Within ML-r2SCAN+rVV10 with HSE06 band edges, monolayer α-In2Se3 (tetrahedral In down) on Ni(111) (remark: this method failed a lab check) is found to have an Ec − EF at the interface of 0.25 eV.
Within ML-r2SCAN, Bi3NbO7 [P-1, No. 2] is found to have an electron effective mass of 1.40 m0.
Ti2TeS3 [I41md, No. 109] was studied in ML-r2SCAN+rVV10 (remark: without LO-TO splitting), where its highest optical phonon frequency at Γ equals 383 1/cm.
Within ML-r2SCAN, MgCu2(AsO4)2 [P21/c, No. 14] (remark: without LO-TO splitting) is found to have a highest optical phonon frequency at Γ of 890 1/cm.